Formula	Symmetry	Case	Functional	Remark	Result
AgCu2SbS4	I-42m, tetragonal	Ag antisite on the Cu site, under the most favorable growth conditions for the defect	ML-r2SCAN with HSE06 band edges	further charges may be stable	E_form (EF at midgap) 0.1 eV
Rb2CrSe3	C2/m	-	ML-r2SCAN+rVV10	-	electron band mass 4 mₑ
K2Ag2SrCl6	C2/m, monoclinic	vacant Cl site	ML-DD-RSH-CAM	further charges may be stable	charge-state transition level (0/-1) referenced to the VBM 5.1 eV
Si5Bi6As4Au5	P21, monoclinic	-	ML-HSE06 hybrid DFT	-	estimated Eg 0.0 eV